ML-DFT-r2SCAN gives ScPdGa2 [Cmcm] a resistivity times mean free path along best axis of 12.6 ×10⁻¹⁶ Ω m².
ML-DFT-r2SCAN predicts that Se4FePt3 [C2/m] has a resistivity times mean free path along best axis of 40.9 ×10⁻¹⁶ Ω m².